Machine-learning estimates for known or invented materials (not simulated directly):

Calculations on triclinic Ca₃TaTi₉N₆O₁₄ (space group No. 2) (temperature: 300) with ML-r2SCAN yield a mean lattice thermal conductivity with one isotope of each element at 300 K by the Boltzmann equation in r2SCAN of 4 W/(m K). Calculations on a-Ba₀.₇Al₀.₃O₁.₁₅ deposited on InAlAs₂ with ML-r2SCAN with hybrid band edges (remark: a learned potential made the glass; this method failed a lab check) yield an electron barrier of 1.5 eV.